Ga$_3$Cu$_{60}$Ir$_2$ (P$\bar{3}$m1); ML-r²SCAN; formation energy: -0.01 eV atom⁻¹
IrC$_4$O$_4$ (Ibam), vacancy on the carbon sublattice, in the growth regime where the defect forms most readily; ML-r²SCAN+rVV10 with HSE06 band edges (remark: further charges may be stable); E$_{form}$ (E$_F$ at midgap): 0.98 eV
Ni$_4$Pd$_2$Pt (Cmmm); ML-GGA-PBEsol; K$_0$: 220 GPa
CaCl$_2$ (Pnma); ML-HSE; ion-clamped dielectric constant: 2.87